Properties predicted by machine learning for real and hypothetical materials (not calculations)

crystal	space group	system	functional	remark	result
Ba2AuZn10	I4/mmm	-	ML-r2SCAN meta-GGA	-	estimated band gap 0.0 eV
crystalline VPd on amorphous HfO2	-	-	ML-r2SCAN meta-GGA	a learned potential made the glass	unrelaxed work of separation 2.8 J/m²
interface of SiSn (87.5% Sn) with Al0.8125Ga0.1875As0.625P0.375 on a (001) Si0.375Ge0.625 substrate	-	-	ML-HSE06 + SOC	this method failed a lab check	hole barrier from the first layer into the second 1.5 eV
H22C24Cl2O9	Fddd	-	ML-HSE06 hybrid DFT	-	estimated band gap 3.4 eV
Ba2IrCu3Be4	P-4m2	-	ML-r2SCAN meta-GGA	-	shear modulus 22 GPa
Fe	Fm-3m	dilute Zn solute	ML-r2SCAN meta-GGA	-	heat of solution from its element 0.2 eV
Ga2Ag5Ge3Pt25	P-3	-	ML-PBEsol + SOC	-	resistivity at 300 K 46 μΩ cm
rhodium containing dissolved bromine at 550 kelvin	-	-	ML-r2SCAN meta-GGA	-	free energy of segregation to grain boundaries -1.4 eV
interface between Pd(111) and Ti-terminated CaTiO3(010)	-	-	ML-r²SCAN+rVV10	this method failed a lab check	work of separation 1.4 J/m²
Ca2YVO6	C2/m	-	ML-r2SCAN meta-GGA	-	hole mass 2.5 m_e
Zn2CaO3	Imm2	vanadium-for-zinc substitution, at the defect's most favorable μ limit	ML-r²SCAN with HSE06 band edges	further charges may be stable	formation energy with Fermi level in mid gap -0.5 eV
VS4(11-1) covered by RbTmS2(0001)	-	-	ML-r²SCAN+rVV10	this method failed a lab check	work of separation 0.2 J/m²